Y10Er6Sc5Te6Pd6 (space group Imm2) by ML-r2SCAN meta-GGA → shear modulus 32.9 GPa
chalcopyrite MgGeAs2(001) on top of zinc-blende ZnTe(110) by ML-r2SCAN+rVV10 with HSE06 band edges → VBO (MgGeAs2 − ZnTe) 0.10 eV